| crystal | space group | functional | bulk modulus [GPa] |
|---|---|---|---|
| orthorhombic K3WN3 | No. 63 | ML-DFT (r2SCAN) | 46.1 |